Values estimated by a neural network for possibly hypothetical materials (not first-principles results)

crystal & symmetry & method & remark & result \\
\hline
AlGaBeGeN$_{4}$ & Pc, No. 7 & ML-DFT (r2SCAN) & - & E$_{form}$ -0.93 eV/atom \\
a-TaSiScAlO$_{x}$ (Ta:Si:Sc:Al = 46:23:18:13) & - & an ML model of a learned potential & - & mass density ρ$_{m}$ 5.09 g/cm^3 \\
In$_{5}$TlSb$_{2}$Te$_{3}$Se$_{6}$ & C2/c, No. 15 & ML-r²SCAN+rVV10 & - & hole eff. mass 0.86 m0 \\
film of ErGa$_{3}$ on AlSb (001) & - & ML-DFT (r2SCAN) & - & interfacial energy γ 0.33 J/m^2 \\
Ta6Si6AgSn2W & Amm2 & ML-DFT (r2SCAN) & - & predicted energy band gap 0.00 eV \\
Fm-3m PrH2(111) on Pnma GeSe(100) & - & ML-r²SCAN+rVV10 & this method failed a lab check & work of interfacial separation 1.01 J/m^2 \\
TiLaN$_{2}$ & R-3m, No. 166 & ML-DFT (r2SCAN) & - & bulk elastic modulus 189 GPa \\
a-SrSiScO$_{x}$ (Sr:Si:Sc = 56:32:12) & - & ML-hybrid DFT (HSE06) & a learned potential made the glass & predicted band gap including tail states 5.00 eV \\